Machine-learning estimates, not calculations

According to ML-r2SCAN+rVV10, tetragonal PtS (101) on a cubic Y₂Ti₂O₇ (110) substrate has a work of separation of 0.69 J/m2.
At the ML-r2SCAN+rVV10 level, tetragonal Ta₂Ni (110) on a rhombohedral CaPdF₆ (01-12) substrate (remark: this method failed a lab check: work of separation) shows a work of separation of 6.27 J/m2.